Surrogate-model predictions

When a rhombohedral Ni$_{3}$Se$_{2}$(10$\bar{1}$1)/cubic CdSe(100) junction is calculated with ML-r²SCAN+rVV10 (remark: this method failed a lab check: work of separation), the work of separation is 0.98 J/m². We ran ML-r²SCAN+rVV10 on P6/mmm CoSn(0001) on Fm-3m Pb(111) and found that its work of separation is 2.05 J/m². When a MAX-phase Ti$_{2}$GaN(0001)/cubic TiPtGe(110) junction is calculated with ML-r²SCAN+rVV10 (remark: this method failed a lab check: work of separation), the work of separation is 4.4 J/m². We ran ML-r²SCAN+rVV10 on a monoclinic Hf$_{2}$Te(001)/cubic CoSi$_{2}$(111) junction and found that its work of separation is 1.53 J/m². When Zr(0001) in contact with Ca-ended orthorhombic perovskite-structured CaTiO$_{3}$(010) is calculated with ML-r²SCAN+rVV10 (remark: this method failed a lab check: a work of adhesion's change between two substrates), the work of separation is 1.7 J/m². When an orthorhombic ZrGe$_{2}$(010)/cubic ScSe(100) junction is calculated with ML-r²SCAN+rVV10, the work of separation is 2.69 J/m². We ran ML-r²SCAN+rVV10 on a hexagonal Hf(0001)/perovskite Ti$_{3}$AlN(110) junction and found that its work of separation is 3.85 J/m². When P63/mmc NbSe2(0001) on P63/mmc PtSn(10-11) is calculated with ML-r²SCAN+rVV10, the work of separation is 1.22 J/m². We ran ML-r²SCAN+rVV10 on a tetragonal NbTe$_{4}$(110)/trigonal AgScSe$_{2}$(10$\bar{1}$0) junction (remark: this method failed a lab check: work of separation) and found that its work of separation is 0.27 J/m². When a cubic TmAu(110)/cubic TiN(100) junction is calculated with ML-r²SCAN+rVV10, the work of separation is 1.78 J/m². When an orthorhombic Sb$_{2}$S$_{3}$(100)/monoclinic ZrSe$_{3}$(001) junction is calculated with ML-r²SCAN+rVV10, the work of separation is 0.24 J/m². We ran ML-r²SCAN+rVV10 on a D03 Fe$_{3}$Si(110)/fcc Pt(100) junction and found that its work of separation is 5.27 J/m². We ran ML-r²SCAN+rVV10 on a rock-salt ThP(100)/tetragonal Pt$_{3}$Ge(101) junction and found that its work of separation is 2.75 J/m². We ran ML-r²SCAN+rVV10 on an orthorhombic BaPd(111)/orthorhombic PtSi(100) junction and found that its work of separation is 2.18 J/m². When a β′-TaRu(101)/cubic AgBr(100) junction is calculated with ML-r²SCAN+rVV10 (remark: this method failed a lab check: work of separation), the work of separation is 1.69 J/m². When an orthorhombic Ag$_{3}$Sn(100)/tetragonal BaCu$_{2}$O$_{2}$(100) junction is calculated with ML-r²SCAN+rVV10 (remark: this method failed a lab check: work of separation), the work of separation is 0.99 J/m².